Surrogate-model predictions for possibly hypothetical materials (not calculations).

Within ML-DFT-r2SCAN, Pb3Hg (space group P4/mmm, no. 123) is found to have a bulk resistivity at room temperature of 32.8 micro-ohm cm.
AsPo2 (space group P21/c, no. 14) was studied in ML-DFT-PBEsol, where its bulk resistivity at room temperature equals 56 micro-ohm cm.
Within ML-PBEsol + SOC, Au5Cu4Pt (space group P4/mmm, no. 123) is found to have a bulk resistivity at room temperature of 4.8 micro-ohm cm.
Within ML-PBEsol + SOC, Sc2Ga (space group Pnma) is found to have a bulk resistivity at room temperature of 115 micro-ohm cm.
Within ML-DFT-r2SCAN, CrIr2Ag (space group P4/mmm) is found to have a bulk resistivity at room temperature of 12.5 micro-ohm cm.
Within ML-DFT-r2SCAN, V3C2 (space group R-3c, no. 167) is found to have a bulk resistivity at room temperature of 59 micro-ohm cm.
La4NdSb4As2Tl2O6 (space group I4/mmm, no. 139) was studied in ML-DFT-PBEsol, where its bulk resistivity at room temperature equals 35.3 micro-ohm cm.
Within ML-DFT-r2SCAN, Ni6Mg2BC (space group Fm-3m, no. 225) is found to have a bulk resistivity at room temperature of 32.5 micro-ohm cm.
Within ML-DFT-r2SCAN, Y2BGe2 (space group I41/acd, no. 142) is found to have a bulk resistivity at room temperature of 72 micro-ohm cm.
Within ML-DFT-PBEsol, IrTiSi (space group P-62m, no. 189) is found to have a bulk resistivity at room temperature of 139 micro-ohm cm.
Within ML-DFT-r2SCAN, Ni2MgGe2 (space group I4/mmm, no. 139) is found to have a bulk resistivity at room temperature of 19.0 micro-ohm cm.
Within ML-DFT-r2SCAN, InGa5CuBiAsSe (space group Cmmm) is found to have a bulk resistivity at room temperature of 39.4 micro-ohm cm.
Bi3Dy4 (space group I-43d, no. 220) was studied in ML-DFT-r2SCAN, where its bulk resistivity at room temperature equals 145 micro-ohm cm.
Within ML-DFT-PBEsol, ErBa2O3 (space group Immm, no. 71) is found to have a bulk resistivity at room temperature of 35.0 micro-ohm cm.
Within ML-PBEsol + SOC, Au4Ir4Bi2La (space group I-43m, no. 217) is found to have a bulk resistivity at room temperature of 132 micro-ohm cm.
Nb2B3 (space group Cmcm, no. 63) was studied in ML-DFT-r2SCAN, where its bulk resistivity at room temperature equals 12.6 micro-ohm cm.
Hf4LaN4 (space group I4/m, no. 87) was studied in ML-DFT-r2SCAN, where its bulk resistivity at room temperature equals 34.5 micro-ohm cm.
Within ML-DFT-r2SCAN, CaY12Zr3Si4Rh24 (space group Pmmm, no. 47) is found to have a bulk resistivity at room temperature of 20.6 micro-ohm cm.
GdRh3C (space group Pm-3m) was studied in ML-DFT-r2SCAN, where its bulk resistivity at room temperature equals 26.3 micro-ohm cm.
HgMoSr2 (space group P4/mmm, no. 123) was studied in ML-DFT-r2SCAN, where its bulk resistivity at room temperature equals 42.2 micro-ohm cm.
Within ML-DFT-r2SCAN, AlZn2Ni3 (space group P-6m2, no. 187) is found to have a bulk resistivity at room temperature of 6.6 micro-ohm cm.
Within ML-DFT-PBEsol, ScTa2Se2S4 (space group R3m, no. 160) is found to have a bulk resistivity at room temperature of 131 micro-ohm cm.
Pd2Sr (space group Fd-3m, no. 227) was studied in ML-DFT-r2SCAN, where its bulk resistivity at room temperature equals 21.4 micro-ohm cm.
Within ML-DFT-r2SCAN, SnAg2Tm (space group C2/c, no. 15) is found to have a bulk resistivity at room temperature of 23.9 micro-ohm cm.
Within ML-DFT-r2SCAN, ZnPdO2 (space group R-3m) is found to have a bulk resistivity at room temperature of 15.4 micro-ohm cm.
Within ML-DFT-r2SCAN, SiPtRh3W3 (space group P2/m, no. 10) is found to have a bulk resistivity at room temperature of 22.9 micro-ohm cm.
RuAgSn4 (space group P321) was studied in ML-DFT-r2SCAN, where its bulk resistivity at room temperature equals 55 micro-ohm cm.
Within ML-DFT-r2SCAN, UYC (space group F-43m) is found to have a bulk resistivity at room temperature of 74 micro-ohm cm.
Within ML-PBEsol + SOC, nickel(III) sulfide (Ni2S3) (space group R-3c, no. 167) is found to have a bulk resistivity at room temperature of 44.8 micro-ohm cm.
Within ML-DFT-r2SCAN, Rh3Te2 (space group R3, no. 146) is found to have a bulk resistivity at room temperature of 49 micro-ohm cm.
Within ML-DFT-PBEsol, GaSc2LiH2 (space group P63/mmc, no. 194) is found to have a bulk resistivity at room temperature of 44.6 micro-ohm cm.
Pt2Fe3 (space group P4/mmm, no. 123) was studied in ML-DFT-PBEsol, where its bulk resistivity at room temperature equals 5.0 micro-ohm cm.